{"formula": "β-NaFeO2-type MgSiN₂ (100) with a CuZn (110) overlayer", "xc": "ML-r2SCAN+rVV10", "remark": "this method failed a lab check", "ideal work of separation [J m-2]": 1.8}
{"formula": "K₂S₄Te", "sg": "C2", "xc": "ML-HSE06", "estimated bandgap energy [eV]": 2.2}
{"formula": "Li₂Se₂", "sg": "C2", "xc": "ML-r2SCAN+rVV10", "B0 [GPa]": 28}
{"formula": "In₀.₆₈₇₅Al₀.₃₁₂₅As₀.₇₅P₀.₂₅/AlAsSb (Sb content 50%) interface on InAs(001)", "xc": "ML-HSE06 with spin–orbit coupling", "remark": "this method failed a lab check", "valence band offset ΔEv (positive if lower in AlAs₀.₅Sb₀.₅) [eV]": -0.1}
{"formula": "W-terminated tungsten carbide-type WC (0001) with a CoAl (110) overlayer", "xc": "ML-r2SCAN+rVV10", "remark": "this method failed a lab check", "ideal work of separation [J m-2]": 4.9}
{"formula": "C₆Ga₄Hf₃", "sg": "R-3m", "xc": "ML-r²SCAN", "unscreened plasma frequency ωp from the r²SCAN functional [eV]": 2.9}
{"formula": "CrLa₃U₂V₃Zn₄", "sg": "C2/m", "case": "(100)-oriented surface", "xc": "ML-RPBE", "adsorption energy of CO calculated with the RPBE functional [eV]": -1.7}
{"formula": "C₂H₇ErO₈S", "sg": "P-4", "case": "(001)-oriented surface, from the bulk band edges", "xc": "ML-r2SCAN+rVV10", "remark": "4f levels left out", "ionization potential (IP) [eV]": 7.2}
{"formula": "As₆Sn₅", "sg": "P-3m1", "xc": "ML-r²SCAN", "B0 [GPa]": 34}
{"formula": "amorphous Ta57Nb32Al11 oxide", "xc": "ML-r2SCAN+rVV10", "remark": "a learned potential made the glass", "formation energy E_f [eV atom⁻¹]": -3.0}
{"formula": "FSSc", "sg": "P6₃mc", "xc": "ML-r²SCAN", "conduction-band effective mass [m_e]": 1.4}
{"formula": "Cr₂AlC (0001) deposited on CdZnTe₂ (100) [zincblende (110)]", "xc": "ML-r2SCAN+rVV10 with HSE06 band edges", "remark": "this method failed a lab check", "φBn [eV]": 0.2}
{"formula": "crystalline RuW on amorphous Al2O3", "xc": "ML-r²SCAN", "remark": "a learned potential made the glass; this method failed a lab check", "effective work function [eV]": 4.5}
{"formula": "Ag₂Mn₂NiO₆", "sg": "C2/m", "xc": "ML-r²SCAN", "formation energy from the elements [eV atom⁻¹]": -1.4}
{"formula": "Ta₅B₆ (111) grown on ThO₂ (111)", "xc": "ML-r2SCAN+rVV10", "remark": "this method failed a lab check", "ideal work of separation [J m-2]": 1.6}
{"formula": "HO₅VZr", "sg": "P-1", "case": "(1-11)-oriented surface", "xc": "ML-r2SCAN+U+rVV10", "ionization potential (IP) [eV]": 7.6}
{"formula": "GaInS₅Sr₂", "sg": "Ccc2", "case": "V_S (q = 0), S-rich", "xc": "ML-r2SCAN+rVV10", "energy of formation [eV]": 2.7}
{"formula": "Hf₂SeSr₅Te₈", "sg": "C2/m", "xc": "ML-r2SCAN+rVV10", "shear modulus [GPa]": 22}
{"formula": "Fe₆₂Ni₁₅W₁₃Mo₁₀ amorphous alloy", "xc": "ML-r²SCAN", "remark": "a learned potential made the glass", "mass density (ρ) [g/cm3]": 10.1}
{"formula": "O₆PbSr₂Ti", "sg": "Fm-3m", "xc": "ML-r²SCAN", "conduction-band effective mass [m_e]": 0.5}
{"formula": "Ge₃O₉Sb₂", "sg": "P6₃/m", "xc": "ML-r2SCAN+rVV10", "shear modulus [GPa]": 30}
{"formula": "Cu (111) contact to α-In₂Se₃ monolayer (octahedral In down)", "xc": "ML-r2SCAN+rVV10", "unrelaxed W_sep [J m-2]": 1.3}
{"formula": "Al₃Ga₂Y₃", "sg": "Cmcm", "case": "(151)-oriented surface", "xc": "ML-r²SCAN", "electron work function [eV]": 3.7}
{"formula": "Cl₄NaPu", "sg": "P4/mmm", "xc": "ML-HSE06", "estimated bandgap energy [eV]": 3.1}